Note: every value here is a machine-learned estimate of the named method's result; none was calculated or measured. Some random noise has been added.

For the N adatom and an extra C atom on the monolayer in adjacent positions in the monolayer MoTe2 lattice, the pair dissociation energy (energy needed to split the neutral pair into isolated neutral defects) at the ML-predicted HSE06 level of theory is about 1.44 eV.
For the N-on-P substitution immediately neighbouring Co substituting for In in InP, the neutral binding energy (referenced to the two isolated neutral defects, positive if pairing is favoured) expected from ML-predicted HSE06 is about 0.1 eV.
The entry for a single N interstitial adjacent to Zn substituting for C in C (Fd-3m) records the ML-predicted HSE06 pair stabilization energy (energy saved by combining two neutral defects into a neutral complex) as 3.05 eV.
Q: What is the ML-predicted HSE06 binding energy (energy released when two neutral defects form a neutral pair) for a complex of the Sb_Te substitutional defect and the Co-on-Cd substitution at nearest-neighbour separation in zinc-blende CdTe? A: 1.63 eV.
ML-predicted HSE06 pair dissociation energy (energy needed to split the neutral pair into isolated neutral defects) for an extra Al atom between lattice sites and a single Ag atom replacing Cd on neighbouring sites in zinc-blende CdTe: 1.8 eV.
The ML-predicted HSE06 number for the neutral-state binding energy of a pair of adjacent defects in wurtzite GaN comprising Si substituting for N and substitutional Cr on the Ga site is 1.29 eV.
According to ML-predicted HSE06, the defect-defect binding energy for In occupying one Ti site adjacent to Nb at an interstitial site in anatase TiO2 (remark: all defects neutral) equals about 4.0 eV.
For a system consisting of Cr at an interstitial site immediately neighbouring the O_N substitutional defect in cubic BN (remark: all defects neutral), the ML-predicted HSE06 pairwise binding energy is 1.82 eV.
For the Au interstitial in the first coordination shell of substitutional Sr on the Ga site in zinc-blende GaSb (remark: all defects neutral), the pairwise binding energy at the ML-predicted HSE06 level of theory is 2.12 eV.
In the ML-predicted HSE06 description of an interstitial Ru atom as a nearest neighbour of the Al_i defect in HfO2 (Pca21) (remark: all defects neutral), the defect-pair binding energy is about 0.3 eV.
What does ML-predicted HSE06 give for the binding energy (energy released when two neutral defects form a neutral pair) of the Sb-on-O substitution in the first coordination shell of a single Ni atom replacing Zr in ZrO2 (P21/c)? 4.83 eV.
If you need the neutral-state binding energy for Sb substituting for Mg immediately neighbouring Te occupying one O site in rock-salt MgO, ML-predicted HSE06 gives -0.3 eV.
